A pair of Au_Ag and Ag_Au antisite defects in MnAgAu4 (No. 123) (charge: 0) was studied in ML-DFT-r2SCAN, where its E_f (close antisite pair) equals 0.06 eV.